Values estimated by a neural network for materials that may not exist (not first-principles results).

1. Nb5Sb4/diamond (110) interface: ML-r2SCAN interface energy 4.04 J/m²
2. YPt2/InAlP2 (110) interface: ML-r2SCAN interface energy 0.29 J/m²
3. NiGa on Si(001), with segregated Cl: ML-r2SCAN interface energy 0.64 J/m²
4. LaSn3/AlGaN2 (000-1) interface: ML-r2SCAN interface energy 1.11 J/m²